Machine-learning estimates, not calculations

With ML-estimated r2SCAN+rVV10, we obtain for PtGe₂(110) on As₂Se₃(010) (remark: this method failed a lab check: work of separation) a work per unit area to separate the interface into two free surfaces of 0.38 J m-2.

With ML-estimated r2SCAN+rVV10, we obtain for TaGe₂(101̄0) on PrPt₂(110) a work per unit area to separate the interface into two free surfaces of 3.25 J m-2.

With ML-estimated r2SCAN+rVV10, we obtain for Ac(111) on Os(101̄0) a work per unit area to separate the interface into two free surfaces of 3.86 J m-2.

Calculations on the interface between Ga(010) and NiSi₂(111) (fluorite structure) with ML-estimated r2SCAN+rVV10 (remark: this method has passed no lab check, and failed one on pairs that react) yield a reversible work per unit area to separate the interface into two free surfaces of 2.02 J m-2.

Calculations on hexagonal Co(101̄1) on CuBS₂(110) with ML-estimated r2SCAN+rVV10 (remark: this method failed a lab check: work of separation) yield a work per unit area to separate the interface into two free surfaces of 1.97 J m-2.

Calculations on CoGa(110) on TiB₂(101̄2) with ML-estimated r2SCAN+rVV10 yield a work per unit area to separate the interface into two free surfaces of 3.43 J m-2.

Calculations on Im-3m Fe(100) on P212121 BeO2H2(011) with ML-estimated r2SCAN+rVV10 (remark: this method failed a lab check: work of separation) yield a work per unit area to separate the interface into two free surfaces of 0.43 J m-2.

With ML-estimated r2SCAN+rVV10, we obtain for Ni₂In₃(011̄1) on PtSb(101̄0) a work per unit area to separate the interface into two free surfaces of 1.61 J m-2.